Learned estimates of DFT results for materials that may not exist (not first-principles results).

With ML-r²SCAN+rVV10, we obtain for amorphous Si49Mo26Mg25 oxide (remark: a learned potential made the glass) a density of 3.37 g/cm³.